Estimates for ideal, clean interfaces

We ran ML-r²SCAN+rVV10 on Sn (110) [I41/amd] covered by LiPd (10-10) [P-6m2] and found that its ideal work of separation (W_sep) is 2.55 J/m^2.